Within ML-hybrid DFT (HSE06), an interstitial Li atom (Liᵢ) in orthorhombic B6 K2 Se13 Y2 (Fddd) (remark: further charges may be stable) is found to have an E(+/0) - E_VBM of 2.46 eV.

As on the O site (AsO) in tetragonal beryllium oxide (P4₂/mnm) was studied in ML-r²SCAN with HSE06 band edges (remark: further charges may be stable), where its E(+/0) - E_VBM equals 3.26 eV.

As on the Se site (AsSe) in hexagonal magnesium selenide (P6₃mc) was studied in ML-r²SCAN+rVV10 with HSE06 band edges (remark: further charges may be stable), where its E(+/0) - E_VBM equals 0.90 eV.

Within ML-hybrid DFT (HSE06), P vacancy in Ca2GeSnP4 (I-4) (remark: further charges may be stable) is found to have an E(+/0) - E_VBM of 0.92 eV.

Interstitial Ca in CaWO4 (I41/a) was studied in ML-DD-RSH-CAM (remark: further charges may be stable), where its E(+/0) - E_VBM equals 5.80 eV.

An interstitial Li atom (Liᵢ) in beta-RbNdMo₂O₈ was studied in ML-hybrid DFT (HSE06) (remark: further charges may be stable; 4f levels left out), where its E(+/0) - E_VBM equals 4.34 eV.

Within ML-hybrid DFT (HSE06), an interstitial H atom (Hᵢ) in rhombohedral Cd1 Se1 Sr1 Te1 (R3m) (remark: further charges may be stable) is found to have an E(+/0) - E_VBM of 1.04 eV.

Within ML-hybrid DFT (HSE06), interstitial H in CdGaON (Pca21) (remark: further charges may be stable) is found to have an E(+/0) - E_VBM of 1.65 eV.